Throughout this document, values are a machine-learned model's estimates of what the named functional would produce, not calculations or measurements. Some random noise has been added.

For O on Ge's site next to interstitial Cr in zinc-blende SiGe (F-43m, an ordered alloy), the ML-hybrid DFT (HSE06) binding energy (positive if they attract) (between neutral defects) is 2.0 eV.
Evaluating the binding energy E_b (neutral defects, positive means attraction) for a pair made of Ta on the Hf site and the Zr interstitial (Ta_Hf–Zr_i) in o-hafnium oxide (Pca21) with ML-hybrid DFT (HSE06) gives about 0.51 eV.
Our ML-DFT (r2SCAN) estimate of the segregation energy per dopant atom for Se on the Si sublattice located at the Si(110)/NbGe2 boundary (remark: an idealized interface) is about -2.67 eV.
In the case of Sn on a host lattice site at the plane of contact between NiGe and Si(111) (remark: an idealized interface), the interface segregation energy (lowest-energy interface site minus semiconductor bulk site) from ML-DFT (r2SCAN) is about -0.2 eV.
